Machine-learning estimates, not calculations

1. I41md NbAs(001) on P63/mmc Pm(0001): estimated r2SCAN+rVV10 work of separation 3.24 J/m²
2. Fm$\bar{3}$m BaS(100)/Pnma GeSe(100) stack: estimated r2SCAN+rVV10 work of separation 0.49 J/m²
3. Pnma K2SO4(001) on P21/m ZrSe3(001): estimated r2SCAN+rVV10 work of separation 0.23 J/m²
4. Fm$\bar{3}$m NdTe(100)/Fdd2 Sr$_3$P$_4$(100) stack: estimated r2SCAN+rVV10 (remark: this method failed a lab check: work of separation) work of separation 0.81 J/m²
5. Pa-3 PdSb2(100) on Pm-3m Na3OCl(100): estimated r2SCAN+rVV10 (remark: this method failed a lab check: work of separation) work of separation 1.09 J/m²
6. Pnnm FeSe$_2$(010)/Pmc2$_1$ AlInN$_2$(010) [wurtzite (10-10)] stack: estimated r2SCAN+rVV10 work of separation 0.84 J/m²
7. Pm-3m LaCd(111) on P63/mmc Ru(10-11): estimated r2SCAN+rVV10 work of separation 3.39 J/m²
8. P63/mcm Hf5Si3(10-10) on I4/mmm Dy2O2Te(103): estimated r2SCAN+rVV10 (remark: this method failed a lab check: work of separation) work of separation 2.24 J/m²
9. Pbca HfO$_2$(010)/Ibam SiSe$_2$(110) stack: estimated r2SCAN+rVV10 work of separation 0.45 J/m²
10. CuPd(110)/CoO-terminated delafossite-structured PtCoO$_2$(01$\bar{1}$1) stack: estimated r2SCAN+rVV10 (remark: this method has passed no lab check, and failed one on pairs that react) work of separation 2.53 J/m²
11. P6/mmm TaB$_2$(10$\bar{1}$1)/Pm$\bar{3}$m ErMg(110) stack: estimated r2SCAN+rVV10 work of separation 2.94 J/m²
12. Pm$\bar{3}$m TmIn$_3$(110)/I$\bar{4}$ Ni$_3$P(100) stack: estimated r2SCAN+rVV10 work of separation 2.82 J/m²
13. I4/mcm CoSn$_2$(100)/P$\bar{3}$m1 PtTe$_2$(0001) stack: estimated r2SCAN+rVV10 work of separation 0.67 J/m²
14. P4$_2$/mnm RuO$_2$(101)/I4/mmm In(101) stack: estimated r2SCAN+rVV10 work of separation 1.48 J/m²
15. Fm$\bar{3}$m AcH$_2$(111)/I4/mmm Sr$_4$As$_2$O(101) stack: estimated r2SCAN+rVV10 (remark: this method failed a lab check: work of separation) work of separation 0.76 J/m²
16. R-3m LiPb(11-20) on P4/nmm SrTiN2(001): estimated r2SCAN+rVV10 (remark: this method failed a lab check: work of separation) work of separation 0.67 J/m²
17. P6$_3$/mmc Tl(0001)/P6$_3$/mmc MgMoN$_2$(0001) stack: estimated r2SCAN+rVV10 (remark: this method failed a lab check: work of separation) work of separation 1.48 J/m²
18. Pnma TiSi(001)/Pm$\bar{3}$m RuAl(100) stack: estimated r2SCAN+rVV10 work of separation 5.53 J/m²
19. P4$_2$/mnm TaO$_2$(101)/Fm$\bar{3}$m Th(110) stack: estimated r2SCAN+rVV10 work of separation 2.03 J/m²
20. Im$\bar{3}$m Li(110)/Pm$\bar{3}$n V$_3$Si(100) stack: estimated r2SCAN+rVV10 work of separation 2.07 J/m²
21. Fm$\bar{3}$m Co$_2$MnSi(111)/F$\bar{4}$3m BeTe(111)A stack: estimated r2SCAN+rVV10 (remark: this method failed a lab check: work of separation) work of separation 2.33 J/m²
22. Cmc2$_1$ MoP$_2$(010)/Fm$\bar{3}$m NaF(100) stack: estimated r2SCAN+rVV10 (remark: this method failed a lab check: work of separation) work of separation 0.24 J/m²
23. Pm-3m CsPbBr3(100) on P4/nmm NdOCl(001): estimated r2SCAN+rVV10 work of separation 0.42 J/m²
24. P-6m2 MoP(10-10) on R-3m NaYS2(0001): estimated r2SCAN+rVV10 (remark: this method failed a lab check: work of separation) work of separation 0.39 J/m²
25. C2/c YNbO4(010) on Fddd Ag2SO4(111): estimated r2SCAN+rVV10 work of separation 0.63 J/m²
26. Ca(001)/wurtzite-structured AlN(11$\bar{2}$0) stack: estimated r2SCAN+rVV10 (remark: this method failed its lab check) work of separation 1.67 J/m²
27. P$\bar{3}$m1 MgO$_2$H$_2$(0001)/Fm$\bar{3}$m Cs$_2$GeF$_6$(111) stack: estimated r2SCAN+rVV10 work of separation 0.31 J/m²
28. P4/mmm CoPt(001)/I4/mmm Gd$_2$BiO$_2$(103) stack: estimated r2SCAN+rVV10 work of separation 2.54 J/m²
29. P4/mmm CuAu(101) on I41/amd TiO2(112): estimated r2SCAN+rVV10 (remark: this method failed a lab check: work of separation) work of separation 0.61 J/m²
30. I4/mmm Ba4Sb2O(101) on P21/m HfSe3(001): estimated r2SCAN+rVV10 work of separation 0.61 J/m²
31. P-62m CaAgP(10-10) on P63/mmc GaS(0001): estimated r2SCAN+rVV10 work of separation 0.47 J/m²
32. Fe(110)/matlockite-structured LaOCl(001) stack: estimated r2SCAN+rVV10 (remark: this method failed a lab check: a work of adhesion's change between two substrates) work of separation 0.69 J/m²